Estimated by a model fitted to DFT

Within ML-DFT-HSE06, Cl incorporated on the C sublattice adjacent to a N interstitial (Cl$_\text{C}$–N$_\text{i}$) in 4H-SiC (remark: shallow levels aren't counted) is found to have a transition level ε(+1/0) measured from the VBM of 2.46 eV. Within ML-predicted DFT-r2SCAN, vacancy-assisted diffusion of substitutional P on O sites in monoclinic HfO$_{2}$ (charge state -1) is found to have a migration barrier of 3.22 eV.